Ca₃B₂N₄ (Pnnm, orthorhombic) was studied in ML-r2SCAN (remark: without LO-TO splitting), where its top optical phonon equals 1748 cm⁻¹.

Within ML-HSE06, Au₁₂H₁₀HgSn₂ (P2₁/c, monoclinic) is found to have a predicted band gap of 0.00 eV.

Within ML-HSE06, F on Se's site in Bi2Se2S (Pnma) (remark: further charges may be stable) is found to have a transition level above valence band (+1/0) of 1.57 eV.

amorphous Hf₃₃Ca₂₆Sb₅Te₃₆ was studied in ML-r2SCAN+rVV10 (remark: a learned potential made the glass), where its Young's modulus equals 47.9 GPa.

Within ML-HSE06, Pd(P) in CuSi₂P₃ (Cc, monoclinic) (remark: further charges may be stable) is found to have a transition level above valence band (0/-1) of 0.57 eV.

Within ML-r2SCAN with HSE06 band edges, LaCu₂ on top of 6H-SiC(0001) (remark: this method failed a lab check) is found to have an electron barrier of 1.00 eV.

Within ML-HSE06, the (101̄1) surface plane of AgCClO₃F₃ (R3̄, rhombohedral) (from the bulk band edges) is found to have an ionization potential of 8.07 eV.

Within ML-r2SCAN, CaScMgIn (F4̄3m, cubic) is found to have a bulk modulus of 46.1 GPa.

Within ML-r2SCAN, amorphous Ca₆₄Ti₂₁B₇Mg₈ (remark: a learned potential made the glass) is found to have a density of 2.05 g/cm³.

Within ML-r2SCAN+rVV10, Ru₂InSb₅ (C2/m, monoclinic) is found to have an energy of formation of -0.16 eV per atom.

Within ML-r2SCAN, La4Zn4Ge2PdAu4 (P2/m) is found to have an energy of formation of -0.75 eV per atom.

Fd-3m C(100) on Fm-3m MgS(100) was studied in ML-r2SCAN+rVV10 with HSE06 band edges, where its valence offset (film less substrate) equals 1.43 eV.

Zn₂Pt₃O₈ (C2/m, monoclinic) was studied in ML-r2SCAN (remark: without LO-TO splitting), where its top optical phonon equals 673 cm⁻¹.

Within ML-r2SCAN+rVV10, amorphous 35.7Bi₂O₃–60.1SiO₂–4.2P₂O₅ (mol%) (remark: a learned potential made the glass) is found to have a density of 5.98 g/cm³.

The (113) surface of YRh4ZnGa2 (P4/mmm) was studied in ML-r2SCAN, where its surface energy equals 1.75 J/m².

Ni₂BiH₃O₆ (P1̄, triclinic) was studied in ML-r2SCAN+U, where its mean electron mass equals 1.70 electron masses.

The (0001) surface plane of NaInSe₂ (R3̄m, rhombohedral) (from the bulk band edges) was studied in ML-HSE06, where its ionization potential equals 3.60 eV.

CoNi₈ (I4/mmm, tetragonal) was studied in ML-r2SCAN, where its plasma frequency equals 6.55 eV.

BaGa₄B₄ (P4₂/n, tetragonal) was studied in ML-r2SCAN, where its predicted band gap equals 0.00 eV.

Tm2S3 (P2/m) was studied in ML-r2SCAN (remark: 4f levels left out), where its predicted band gap equals 1.65 eV.

Within ML-r2SCAN, Ga₆Ni₁₆Sn₇ (Fm3̄m, cubic) is found to have a bulk modulus of 145 GPa.

Within ML-HSE06+SOC, GaP/MgS0.25Se0.4375Te0.3125 on InP(110) (remark: this method failed a lab check) is found to have an electron barrier from the first layer into the second of 0.83 eV.

Within ML-r2SCAN, Mo₃Cu₄Sn₂ (P2/m, monoclinic) is found to have a resistivity at 300 K of 38.6 μΩ cm.

Within ML-HSE06, AgPbF₆ (P1̄, triclinic) is found to have a predicted band gap of 2.79 eV.

Within ML-r2SCAN, NpCo3As3 (P63/mmc) is found to have an energy of formation of -0.42 eV per atom.

Within ML-HSE06, the (510) surface of SrCoGe2O6 (C2/c) (from the bulk band edges) is found to have an ionization potential of 6.89 eV.

cubic sodium(110) on top of hexagonal beryllium telluride (0001)A was studied in ML-r2SCAN+rVV10 (remark: this method failed a lab check), where its work of separation equals 0.85 J/m².

Within ML-HSE06, NaCeP₄O₁₂ (Amm2, orthorhombic) is found to have a predicted band gap of 4.68 eV.

monolayer MoS2 on Bi(01-12) was studied in ML-r2SCAN+rVV10, where its unrelaxed work of separation equals 0.36 J/m².

Migration of the Ca vacancy in CaCuMn₂O₆ (C2/m, monoclinic) (ion charge: 3, path: the easiest) was studied in ML-r2SCAN on a learned potential's paths, where its migration barrier equals 1.75 eV.

amorphous P0.6Y0.4O0.91N0.39 on 4H-SiC was studied in ML-r2SCAN with hybrid band edges (remark: a learned potential made the glass; this method failed a lab check), where its electron barrier equals 2.12 eV.

Within ML-r2SCAN+rVV10, the copper(111)–polar orthorhombic hafnia-type zirconia(110) interface (remark: this method failed a lab check) is found to have a work of separation of 1.30 J/m².